Estimates, from a fitted model

Columns: ML-estimated volume modulus [GPa]; ML-estimated Debye temperature [K]
Al0.07Fe0.93O2H, 134 575
Ca-Zn-Sn compound CaZn₂Sn₂, 53 241
La2Ir2O7, 179 391
BRu2, 322 481
BaYbAgF₆ (barium ytterbium silver fluoride), 63 271
KZn₀.₉Cd₀.₁F₃ (potassium zinc cadmium fluoride), 74 414
BaTeCl6, 18.5 168
Hf14Se5, 123 220
Sr₂Mg₅MoO₁₀ (strontium magnesium molybdenum oxide), 113 539
Gd₄Ni₃I₆O₂₄, 75 297
Gd₅V₅O₁₇ (gadolinium vanadium oxide), 189 482
Li2NbSiO5, 100 609
Ni₂SiH₂O₅, 92 556
Sr0.85Ba0.15Ir2, 143 194
Na₀.₃Ca₀.₄₆Mg₀.₇Ti₀.₅₄Ge₂O₆, 114 528
DyP12Rh4, 166 497